A fitted model's guesses for real and hypothetical materials (not first-principles results):

BaTiO3/PbTiO3 on Ba0.5Ca0.5TiO3(001) | an ML model of a dielectric-dependent hybrid + spin-orbit coupling (remark: this method failed a lab check) | band offset CBM(PbTiO3) − CBM(BaTiO3): 0.11 eV
amorphous Ta59Mo41 oxynitride with 42% N | ML-r²SCAN (remark: a learned potential made the glass) | zero-frequency dielectric constant: 23.9
LiTl6Cu2Sb3S12 [No. 176] | ML-HSE | predicted band gap: 1.74 eV
a-Zr0.74Ti0.26O2 | ML-r²SCAN with HSE06's shift (remark: a learned potential made the glass; this method failed a lab check) | predicted Eg (Tauc): 4.38 eV